Estimated by a model fitted to DFT

estimated r2SCAN+rVV10 gives BaO$_2$H$_2$(001)/CuPN$_2$(100) an ideal work of separation of 1.24 J m-2.
estimated r2SCAN+rVV10 predicts that TaSe$_3$(10-2)/HfS$_3$(001) (remark: this method failed a lab check: work of separation) has an ideal work of separation of 0.2 J m-2.
estimated r2SCAN+rVV10 predicts that Pt$_2$Si(112)/Ta$_3$B$_2$(111) has an ideal work of separation of 4.14 J m-2.
estimated r2SCAN+rVV10 predicts that BiInO$_3$(100)/MgAs$_4$(100) has an ideal work of separation of 0.94 J m-2.